These calculated values have been blurred a little, so none is exact

approximate DFT-r2SCAN run on Si [Fd-3m], Be migration by the interstitial mechanism, diamond-cubic, charge +2 (remark: The lowest form's or the saddle's largest moves, in the smaller cell and then in HSE06, add up to over 0.8 Å, so HSE06's value is less sure) finished: migration barrier (in all three dimensions) = 0.08 eV
approximate DFT-r2SCAN run on GeO2 [P42/mnm], Si migration by the vacancy mechanism, rutile, on Ge's site, paired with a vacancy of Ge, charge -4 finished: migration barrier (along [0 0 1]) = 2.73 eV
approximate DFT-r2SCAN run on GaP [F-43m], Al migration by the interstitial mechanism, zinc-blende, charge +3 finished: migration barrier (in all three dimensions) = 0.9 eV
approximate DFT-r2SCAN run on β-Ga2O3 [C2/m, #12], Ta diffusing interstitially, q=+3 (remark: In r2SCAN a form with the displaced host atom further from the guest, or the host further rearranged, lies up to 0.5 eV below the lowest compact form) finished: migration barrier (along [0 0 1]) = 1.09 eV
approximate DFT-r2SCAN run on AlN [P63mc], Cl migration by the interstitial mechanism, wurtzite, charge +1 finished: migration barrier (in all three dimensions) = 1.5 eV
approximate DFT-HSE06 run on orthorhombic Si2N2O [Cmc2_1, #36], Ru diffusing interstitially, q=+1, unpaired electrons: 3 finished: migration barrier (along [0 0 1]) = 0.76 eV
approximate DFT-r2SCAN run on TiO2 [P42/mnm], Ag migration by the interstitial mechanism, rutile, charge +2, unpaired electrons: 1 (remark: The test that the top is a first-order saddle didn't settle) finished: migration barrier (along [0 0 1]) = 0.16 eV
approximate DFT-r2SCAN run on ordered ferroelectric Hf0.5Zr0.5O2 [Pc, #7], Sb diffusing interstitially, q=+5 (remark: The r2SCAN search in the smaller supercell gave a path whose top lies 0.3 eV above this path's highest saddle in that same cell; In r2SCAN the search met a form with two or more host atoms on other elements' sites, 2.4 eV under the path's top) finished: migration barrier (within the (0 1 0) plane) = 3.18 eV